P6_3/mmc MoTe2(0001) covered by P-4m2 InGaP2(100) [zincblende (110)] | ML-r2SCAN+rVV10 (remark: this method failed a lab check) | ideal work of separation: 0.3 J/m^2
Cu5 S7 Si2 [Cmmm] | ML-r2SCAN meta-GGA | incompressibility: 83 GPa
P6_3mc CdS(0001)A/P-4m2 Ga2AsP(001) [zincblende (100)] heterostructure | ML-r2SCAN+rVV10 with HSE06 band edges | valence band discontinuity ΔEv (positive if higher in CdS): -1.2 eV
perovskite CaSnO3 | ML-PBE0 | estimated bandgap: 5.0 eV
a-Si21.8Al15.2O56.1N6.9 | an ML model of a learned potential | specific mass: 2.5 g cm⁻³
Ba1 Co2 Ge2 [I4/mmm], Co and Ge on each other's sites, charge: 0 | ML-r2SCAN meta-GGA | total energy change on exchanging the positions of two nearby atoms: 2.6 eV
Au1 Br2 Zr1 [P4/mmm], (103) slab | ML-r2SCAN meta-GGA | specific surface energy: 0.0 J/m^2
O10 Si3 Th1 Zr1 [C2/m] | ML-r2SCAN0 | ε(0): 9
Cu3 Mg1 Sb5 U3 [P4_12_12] | ML-r2SCAN meta-GGA | estimated bandgap: 0.0 eV
Ga1 La2 Pt4 Si3 [P-4m2] | ML-r2SCAN meta-GGA | intraband plasma frequency: 4.4 eV
FePtB [Cmcm] | ML-r2SCAN meta-GGA | intraband plasma frequency: 4.7 eV
Ba3 Ca1 Mn1 O9 W1 [P6_3mc], Va(O)× defect, μ_O at the O-rich limit | ML-r2SCAN meta-GGA | energy of formation: 3.8 eV
Ga1 Hf3 In2 [Pmm2] | ML-r2SCAN meta-GGA | intraband plasma frequency: 3.9 eV
O5 P1 Sb1 [P2_12_12_1], C(Sb) defect | ML-r2SCAN with HSE06 band edges (remark: further charges may be stable) | (0/−1) thermodynamic transition level above the valence band edge: 2.1 eV
Cu3 O6 Y1 [Cm], Y and Cu on each other's sites, charge: 0 | ML-r2SCAN meta-GGA | total energy change on exchanging the positions of two nearby atoms: 2.1 eV
amorphous germanium-tellurium-selenium (49 at.% Ge, 10 at.% Te and 41 at.% Se) | an ML model of a learned potential | specific mass: 4.8 g cm⁻³
Sr1 Te3 Tl4 [I4/mcm], (112) slab | ML-r2SCAN+rVV10 | specific surface energy: 0.4 J/m^2
Cd2BeTe3 [Cmc21], carriers: holes | ML-HSE06 with spin-orbit coupling where it matters, averaged at 300 K, over all directions | direction-averaged hole mass from HSE06: 0.5 m₀
TeBi [P63/mmc] | ML-r2SCAN meta-GGA | intrinsic resistivity at 300 K: 39 uOhm cm
stack with a mixed oxide of gadolinium (50%) and samarium (50%) between amorphous SiO2 and amorphous HfO2 | ML-r2SCAN meta-GGA (remark: a learned potential made the glass; this method failed a lab check; the HfO2 is largely crystalline) | ΔVT: -0.48 V
Br3 Cu1 Ga1 I1 [P4/nbm] | ML-r2SCAN+rVV10 | effective mass of a hole (m*h): 3 m₀
Sc6 Sn1 Zn5 [Cmmm] | ML-r2SCAN meta-GGA | incompressibility: 81 GPa
a-Si17.8Zn15.4Y6.3O60.5 | ML-r2SCAN+rVV10 (remark: a learned potential made the glass) | tensile modulus: 83 GPa
a-Si20.1Sc15.8O64 | ML-r2SCAN meta-GGA (remark: a learned potential made the glass) | static dielectric constant: 9